Values estimated by a neural network for possibly hypothetical materials (not calculations)

ML-DFT (r2SCAN) gives the Y-Fe-Al compound Y3FeAl8 (P-1, no. 2) a bulk modulus of 84 GPa.
an ML model of a dielectric-dependent hybrid+SOC gives the K0.5Ag0.5SbO3–KTaO3 heterointerface, strained to BiScO3 (001) (remark: this method failed a lab check) a conduction band discontinuity ΔE_c (positive if higher in KTaO3) of 2.05 eV.
ML-r2SCAN+rVV10 predicts that the Au(111)/MgF2(100) interface (remark: this method failed a lab check) has an interfacial work of separation of 0.29 J/m^2.
ML-r2SCAN+D3 gives melt-quenched amorphous As7Ga14Ge21Se17Te41 (remark: a learned potential made the glass) an estimated band gap excluding tail states of 1.16 eV.
ML-DFT (r2SCAN) gives Ti3Au on AlGaN2(000-1) an interfacial energy of -0.60 J/m^2.
an ML model of a learned potential predicts that melt-quenched amorphous As22Si22Te56 has a density of 4.61 g/cm3.
ML-r2SCAN with HSE06 band edges predicts that Rh_{Sc} in barium scandium tantalum oxide (Ba2ScTaO6) (Fm-3m, no. 225) (remark: further charges may be stable) has a (0/−1) level relative to the valence band maximum of 3.60 eV.
ML-r2SCAN0 gives lanthanum gadolinium platinum fluoride (LaGd7Pt8F56) (P63/m, no. 176) (remark: without LO-TO splitting) a highest optical phonon frequency at Γ of 692 1/cm.
an ML model of a learned potential gives melt-quenched amorphous Ga5Se38Te39V18 a density of 4.92 g/cm3.
ML-DFT (r2SCAN) gives Ba3InB5H2O13 (P212121) a Tr(κ_L)/3 of the isotopically pure material at 300 K (BTE, r2SCAN functional) of 1.31 W m⁻¹ K⁻¹.
ML-r2SCAN with HSE06 band edges gives PdCoO2 on SiGe(110) (remark: this method failed a lab check) a Φ_Bn of 0.39 eV.
ML-DFT (r2SCAN) gives yttrium titanium tantalum oxide (YTiTaO6) (P42nm, no. 102) a hole effective mass of 2.03 m_0.